Surrogate-model predictions

We ran ML-estimated r²SCAN+rVV10 on Rh(001)/CaSnO3(001) (remark: this method failed a lab check: a work of adhesion's change between two substrates) and found that its work of interfacial separation per unit area is 2.3 J m⁻². When Fm-3m LiF(100) with an I4/mcm Fe2B(101) overlayer is calculated with ML-estimated r²SCAN+rVV10 (remark: this method failed a lab check: work of separation), the interface separation energy is 0.4 J m⁻². We ran ML-estimated r²SCAN+rVV10 on Rh(001)/YTaO4(010) (remark: this method failed a lab check: a work of adhesion's change between two substrates) and found that its work of interfacial separation per unit area is 1.1 J m⁻². We ran ML-estimated r²SCAN+rVV10 on R-3c Ni3C(01-12) with a Pm-3m LuMg(111) overlayer and found that its interface separation energy is 4.5 J m⁻². When Cmcm LaRh(111) on Cmcm HfGe2(010) is calculated with ML-estimated r²SCAN+rVV10, the interface separation energy is 2.6 J m⁻². When Pm-3m LaCd(100) on Pm-3m NdCd(111) is calculated with ML-estimated r²SCAN+rVV10, the interface separation energy is 2 J m⁻². We ran ML-estimated r²SCAN+rVV10 on P-6m2 MoC(10-10) on Im-3m Nb(110) and found that its interface separation energy is 6.5 J m⁻². When I4/mmm BaO2(110) with an I4_1/amd MoB(001) overlayer is calculated with ML-estimated r²SCAN+rVV10 (remark: this method failed a lab check: work of separation), the interface separation energy is 0.9 J m⁻². We ran ML-estimated r²SCAN+rVV10 on Cu(111) on Mo2C(110) (ζ-Fe2N structure) (remark: this method has passed no lab check, and failed one on pairs that react) and found that its work of interfacial separation per unit area is 3.3 J m⁻². We ran ML-estimated r²SCAN+rVV10 on Fm-3m HgF2(100) with a R-3c LaCuO3(01-12) overlayer (remark: this method failed a lab check: work of separation) and found that its interface separation energy is 2.2 J m⁻². When Sr(001)/NbC(001) is calculated with ML-estimated r²SCAN+rVV10 (remark: this method has passed no lab check, and failed one on pairs that react), the work of interfacial separation per unit area is 1.4 J m⁻². We ran ML-estimated r²SCAN+rVV10 on CoAl(110)/Ta-terminated ε-TaN-type TaN(0001) (remark: this method has passed no lab check, and failed one on pairs that react) and found that its work of interfacial separation per unit area is 5.3 J m⁻².